GdClI2 (space group C2/m) by ML-r2SCAN+rVV10 => electron effective mass 10.6 electron masses
RbTaBr6 (space group F-43m) by ML-r2SCAN+rVV10 => electron effective mass 1.56 electron masses
LaHoS₃ (space group P2₁/m, #11) by ML-r2SCAN+rVV10 => electron effective mass 0.49 electron masses
PbGd₈O₁₃ (space group P2₁/m, #11) by ML-HSE06 with spin-orbit coupling where it matters, over all directions => electron effective mass 1.11 electron masses